Output of a DFT surrogate for possibly hypothetical materials.

La2CdBi4 (P-4m2), (112) surface by ML-r2SCAN+rVV10 => surface energy 0.78 J/m²
amorphous Si79Al12Zr9 oxynitride with 5% N by ML-r2SCAN+rVV10 (remark: a learned potential made the glass) => density 2.56 g/cm³
InP0.75Sb0.25/AlSb on GaSb(001) by ML-HSE06 + spin-orbit coupling (remark: this method failed a lab check) => electron barrier from the first layer into the second 1.03 eV
CGeMo₃ (No. 63), (010) surface plane by ML-DFT-r2SCAN => work function 4.62 eV